Estimates from a network trained on simulations for known or invented materials (not calculations).

[ML-r2SCAN with hybrid band edges] interface between amorphous Sn₀.₇Zr₀.₃O₂ and Si (remark: a learned potential made the glass; this method failed a lab check): conduction-band offset ΔE_c (insulator relative to the semiconductor) = -0.65 eV
[ML-DFT-r2SCAN] Hf4Rh5Cd in P4/mmm: plasma energy ħω_p = 4.58 eV
[ML-r2SCAN with HSE06 band edges] copper gallium diselenide in I-42d, Mg incorporated on the Cu sublattice, at the chemical potential limit most favorable to the defect (remark: further charges may be stable): formation energy for E_F in the middle of the band gap = 0.42 eV
[ML-DFT-PBEsol] Ba1 Ge2 S2 Sn2 Y1 in P4/mmm, (210) slab: γ_surf = 0.48 J/m²
[ML-DFT-r2SCAN] Sr₃Pd₂Zn₃ intermetallic in Cmcm, neutral missing Zn atom, in the zinc-rich limit: E_form = 0.72 eV
[ML-r2SCAN+rVV10] SrCl₂(111) covered by CoAl(100) (remark: this method failed a lab check): work of separation = 0.90 J/m²
[ML-DFT-HSE06] Ba3 O9 Te2 in P6₃/mmc, As incorporated on the O sublattice (remark: further charges may be stable): E(0/-) - E_VBM = 3.07 eV
[ML-r2SCAN+rVV10] P63/mmc Ti2AlN(0001) on I-4 ZnAl2Te4(100) (remark: this method failed a lab check): work of separation = 2.10 J/m²
[ML-DFT-r2SCAN] V in Im-3m, dilute Cu solute: solution energy referenced to the solute's elemental chemical potential = 0.25 eV
[ML-r2SCAN+rVV10] bismuth scandium telluride BiScTe₃ in R3m, neutral missing Te atom, in the tellurium-rich limit: E_form = 1.93 eV
[ML-DFT-r2SCAN] Mn3Co6Ge2P in Immm, (110) surface: γ_surf = 2.01 J/m²
[ML-DFT-HSE06] iron palladium thorium telluride Fe₄Pd₂ThTe₈ in P2: estimated energy band gap = 0.59 eV
[ML-DFT-r2SCAN] radium zinc fluoride RaZn₂F₆ in C2/m: hole effective mass = 4.0 m_e
[ML-DFT-r2SCAN] rubidium gold telluride RbAuTe in Pmma: hole effective mass = 0.63 m_e
[ML-DFT-HSE06] Ba1 La2 O10 Si3 in P2₁/m, F incorporated on the O sublattice (remark: further charges may be stable): E(0/-) - E_VBM = 5.55 eV
[ML-r2SCAN+rVV10] bilayer LiOH (remark: this method failed a lab check): work of separation = 0.307 J/m²